silver magnesium tin sulfide (Ag2MgSnS4) (P-4, No. 81) by ML-r²SCAN → high-frequency dielectric constant 5.86